Estimated by a model fitted to DFT

{"formula": "monoclinic ZrO2", "case": "one Mg atom in place of a host Zr atom paired with an extra Co atom between lattice sites at nearest-neighbour distance", "xc": "ML-estimated HSE06", "pair binding energy at total charge +1 [eV]": 2.29}
{"formula": "monoclinic HfO2", "sg": "P21/c", "case": "Al_Hf substitution paired with lutetium at a hafnium site", "xc": "estimated HSE06", "equilibrium binding energy at the conduction band's bottom [eV]": -0.01}
{"formula": "bixbyite In2O3", "case": "Ba in place of one In atom next to interstitial H", "xc": "ML-HSE06", "pair binding energy (Ba_In(0) + H_i(+1) → Ba_In–H_i(+1)) [eV]": 0.5}
{"formula": "cubic BN", "case": "one K atom in place of a host B atom as a nearest neighbour of S at a site normally held by N", "xc": "estimated HSE06", "binding energy (Fermi level at mid-gap) [eV]": 1.86}
{"formula": "wurtzite AlN", "sg": "P63mc", "case": "Hf at a site normally held by Al adjacent to the Mn-on-Al substitution", "xc": "ML-predicted HSE06", "pair binding energy for a Fermi level at mid-gap [eV]": 0.75}
{"formula": "β-Ga2O3", "case": "nearest-neighbour pair of Br occupying one O site and substitutional Cd on the Ga site", "xc": "estimated HSE06", "pair binding energy (Br_O(+1) + Cd_Ga(0) → Br_O–Cd_Ga(+1)) [eV]": 0.32}
{"formula": "silicon", "case": "one Li atom in an interstitial position and Ag substituting for Si on neighbouring sites", "xc": "estimated HSE06", "binding energy (positive if they attract) (between neutral defects) [eV]": 1.2}
{"formula": "wurtzite ZnO", "case": "complex of the As_O substitutional defect and the Cl-on-O substitution at nearest-neighbour separation", "xc": "estimated HSE06", "charge-neutral pair binding energy [eV]": 1.43}